Crystal & Symmetry & Case & Theory & Remark & Result \\
\hline
titanite (CaO5SiTi) & C2/c, #15 & chlorine substituting for oxygen, under the most favorable growth conditions for the defect & ML-r²SCAN with HSE06 band edges & further charges may be stable & E_form (EF at midgap) -0.10 eV \\
O3SeSr & P2_1/m, #11 & - & ML-HSE06, on the structure from r²SCAN+rVV10 & - & ε∞ (HSE06) 3.21 \\
bilayer Cr2SSe2 & - & - & ML-r²SCAN+rVV10 & this method failed a lab check & work of separation 0.340 J m-2 \\
TiZrN2IBr & Pm & - & ML-r2SCAN meta-GGA & - & incompressibility 29.0 GPa \\
cubic SrZrO3(100)/Ca2Ge(001) interface & - & - & ML-r²SCAN+rVV10 with HSE06 band edges & - & barrier height for holes going from SrZrO3 to Ca2Ge -4.43 eV \\
intermetallic La3Cu2Al7 & R-3m, #166 & (01-12) surface plane & ML-r2SCAN meta-GGA & - & work function 3.40 eV \\
As3OSr3Ta & Pnma, #62 & - & ML-r²SCAN+rVV10 & - & formation energy per atom -1.70 eV/atom \\
niobium oxide Nb2O5 & P1, #1 & - & ML-r2SCAN meta-GGA & - & incompressibility 136 GPa \\